Estimates for ideal, clean interfaces

We ran ML-r²SCAN+rVV10 on Fm-3m SnTe(110) on I-42d ZnSnSb2(110) and found that its work of separation W_sep is 0.7 J/m2. When the TaN (10-10) (P-6m2)/Ba5Nb4O15 (0001) interface is calculated with ML-r²SCAN+rVV10 (remark: this method failed a lab check: work of separation), the work of separation W_sep is 0.5 J/m2. When the AuZn (110)/TaNi2 (110) interface is calculated with ML-r²SCAN+rVV10, the work of separation W_sep is 3.4 J/m2. We ran ML-r²SCAN+rVV10 on the Pt3Si (110)/NdCd (110) interface and found that its work of separation W_sep is 3.4 J/m2. When the ScGe (010)/SrN2O6 (100) interface is calculated with ML-r²SCAN+rVV10 (remark: this method failed a lab check: work of separation), the work of separation W_sep is 2.8 J/m2. We ran ML-r²SCAN+rVV10 on P63/mmc Ho(10-10) on I4/mmm ZrAl3(001) and found that its work of separation W_sep is 2.9 J/m2. When the Zr (0001)/K2Te (111) interface is calculated with ML-r²SCAN+rVV10 (remark: this method failed a lab check: work of separation), the work of separation W_sep is 0.7 J/m2. When P-6m2 NbN(10-11) on Fm-3m Au(111) is calculated with ML-r²SCAN+rVV10, the work of separation W_sep is 3.3 J/m2. We ran ML-r²SCAN+rVV10 on the LuMg (111)/AuSn (10-11) interface and found that its work of separation W_sep is 3.2 J/m2. We ran ML-r²SCAN+rVV10 on the CuGaTe2 (110)/BaMgF4 (010) interface and found that its work of separation W_sep is 0.4 J/m2. When P2/c InNbO4(010) on R-3m Sr3P2O8(0001) is calculated with ML-r²SCAN+rVV10, the work of separation W_sep is 1.1 J/m2. When Fdd2 Y3Ge5(011) on Fm-3m Ni(100) is calculated with ML-r²SCAN+rVV10, the work of separation W_sep is 3.5 J/m2.